At the ML-r2SCAN+rVV10 with HSE06 band edges level, Im-3m Ta(110) on R-3m YOF(0001), fit 2 (remark: this method failed a lab check) shows an electron barrier height of 2.34 eV. According to ML-HSE06 + SOC, In0.1875Al0.8125P/Al0.1875Ga0.8125As on In0.625Ga0.375P(001) (remark: this method failed a lab check) has a conduction band step from In<sub>0.1875</sub>Al<sub>0.8125</sub>P to Al<sub>0.1875</sub>Ga<sub>0.8125</sub>As of 0.19 eV. At the ML-r²SCAN level, tetragonal WTiAgO<sub>6</sub> (space group P-4m2) shows an electron effective mass of 1.85 m_e. At the ML-HSE06 level, monoclinic InBaC (space group C2/m) shows an estimated energy gap of 0.00 eV. According to ML-r²SCAN, BaTcH9 (space group Pmm2) has an ε<sub>∞</sub> of 3.71. According to ML-r²SCAN, orthorhombic Bi<sub>2</sub>Co<sub>4</sub>Ca<sub>3</sub>O<sub>12</sub> (space group Fmm2) has a static ε<sub>r</sub> of 25.9. According to ML-r²SCAN, the (031) surface of orthorhombic RuNiCr<sub>2</sub> (space group Imm2) has a surface formation energy of 2.44 J/m^2. According to ML-r2SCAN+rVV10, the (11-20) surface of rhombohedral Tl<sub>6</sub>SCl<sub>4</sub> (space group R-3c) has a surface formation energy of 0.27 J/m^2.